{"compound": "TiSiO4", "space_group": "F-43m", "system": "interstitial H", "method": "ML-HSE06", "remark": "further charges may be stable", "E(+1/0) - E_VBM [eV]": 4.0}
{"compound": "Pr2Ta3Nb3O18", "space_group": "P21/m", "system": "Ta on Pr's site", "method": "ML-r2SCAN with HSE06 band edges", "remark": "further charges may be stable; 4f levels left out", "E(+1/0) - E_VBM [eV]": 4.1}
{"compound": "B4C (tetraboron carbide)", "space_group": "Cm, No. 8", "system": "Ga incorporated on the C sublattice (GaC)", "method": "ML-r2SCAN with HSE06 band edges", "remark": "further charges may be stable", "E(+1/0) - E_VBM [eV]": 1.7}
{"compound": "ZnTeP2", "space_group": "I-42d", "system": "Sb on Te's site", "method": "ML-DD-RSH-CAM", "remark": "further charges may be stable", "E(+1/0) - E_VBM [eV]": 0.1}
{"compound": "CaHfSiO5", "space_group": "C2/c, No. 15", "system": "Si antisite on the Hf site (SiHf)", "method": "ML-DD-RSH-CAM", "remark": "further charges may be stable", "E(+1/0) - E_VBM [eV]": 2.3}
{"compound": "Cu2CdSiSe4", "space_group": "Pmn21, No. 31", "system": "In incorporated on the Cd sublattice (InCd)", "method": "ML-DD-RSH-CAM", "remark": "further charges may be stable", "E(+1/0) - E_VBM [eV]": 1.8}
{"compound": "Sc2Si2O7 (scandium pyrosilicate)", "space_group": "Fd-3m, No. 227", "system": "Ce incorporated on the Sc sublattice (CeSc)", "method": "ML-r2SCAN with HSE06 band edges", "remark": "further charges may be stable", "E(+1/0) - E_VBM [eV]": 3.2}
{"compound": "Cu2HgSiO4", "space_group": "Pmn21, No. 31", "system": "F incorporated on the O sublattice (FO)", "method": "ML-HSE06", "remark": "further charges may be stable", "E(+1/0) - E_VBM [eV]": 1.1}
{"compound": "CaMg2As2", "space_group": "P-3m1, No. 164", "system": "C incorporated on the As sublattice (CAs)", "method": "ML-HSE06", "remark": "further charges may be stable", "E(+1/0) - E_VBM [eV]": 0.0}
{"compound": "In2YN3", "space_group": "Cmc21", "system": "C on N's site", "method": "ML-r2SCAN with HSE06 band edges", "remark": "further charges may be stable", "E(+1/0) - E_VBM [eV]": 0.6}
{"compound": "K6HgS4", "space_group": "P63mc, No. 186", "system": "F incorporated on the S sublattice (FS)", "method": "ML-r2SCAN+rVV10 with HSE06 band edges", "remark": "further charges may be stable", "E(+1/0) - E_VBM [eV]": 1.9}
{"compound": "GeC (germanium carbide)", "space_group": "R3m, No. 160", "system": "interstitial H (H_{i})", "method": "ML-r2SCAN with HSE06 band edges", "remark": "further charges may be stable", "E(+1/0) - E_VBM [eV]": 1.9}
{"compound": "CaBi2O4", "space_group": "C2/m, No. 12", "system": "Mn incorporated on the Ca sublattice (MnCa)", "method": "ML-HSE06", "remark": "further charges may be stable", "E(+1/0) - E_VBM [eV]": 1.7}
{"compound": "AgVO3 (silver vanadium trioxide)", "space_group": "Cm, No. 8", "system": "Br incorporated on the O sublattice (Br_{O})", "method": "ML-r2SCAN with HSE06 band edges", "remark": "further charges may be stable", "E(+1/0) - E_VBM [eV]": 1.4}
{"compound": "C11H17NO2", "space_group": "P21", "system": "K on H's site", "method": "ML-DD-RSH-CAM", "remark": "further charges may be stable", "E(+1/0) - E_VBM [eV]": 2.4}
{"compound": "GeSe2 (germanium(IV) selenide)", "space_group": "I-42d, No. 122", "system": "N incorporated on the Ge sublattice (NGe)", "method": "ML-r2SCAN+rVV10 with HSE06 band edges", "remark": "further charges may be stable", "E(+1/0) - E_VBM [eV]": 0.7}
{"compound": "Cd2SiGeP4", "space_group": "I-4, No. 82", "system": "Er incorporated on the Cd sublattice (ErCd)", "method": "ML-HSE06", "remark": "further charges may be stable; 4f levels left out", "E(+1/0) - E_VBM [eV]": 1.9}
{"compound": "Sc3Al2Ga10N15", "space_group": "C2/m, No. 12", "system": "N self-interstitial (N_{i})", "method": "ML-r2SCAN with HSE06 band edges", "remark": "further charges may be stable", "E(+1/0) - E_VBM [eV]": 1.3}
{"compound": "NaCuMgTe2", "space_group": "P3m1, No. 156", "system": "Ga incorporated on the Mg sublattice (GaMg)", "method": "ML-r2SCAN+rVV10 with HSE06 band edges", "remark": "further charges may be stable", "E(+1/0) - E_VBM [eV]": 0.9}
{"compound": "BaCu2O2", "space_group": "I41/amd, No. 141", "system": "Mg incorporated on the Cu sublattice (MgCu)", "method": "ML-HSE06", "remark": "further charges may be stable", "E(+1/0) - E_VBM [eV]": 2.4}
{"compound": "Na2ZrS3", "space_group": "C2/m, No. 12", "system": "S vacancy (VS)", "method": "ML-HSE06", "remark": "further charges may be stable", "E(+1/0) - E_VBM [eV]": 2.5}
{"compound": "Cu2CdSiTeSe3", "space_group": "Cm, No. 8", "system": "P incorporated on the Si sublattice (PSi)", "method": "ML-HSE06", "remark": "further charges may be stable", "E(+1/0) - E_VBM [eV]": 1.0}
{"compound": "BaZnS2", "space_group": "Cm, No. 8", "system": "S antisite on the Zn site (SZn)", "method": "ML-HSE06", "remark": "further charges may be stable", "E(+1/0) - E_VBM [eV]": 0.6}
{"compound": "CuInZrSe3", "space_group": "Cmcm", "system": "F on Se's site", "method": "ML-HSE06", "remark": "further charges may be stable", "E(+1/0) - E_VBM [eV]": 0.8}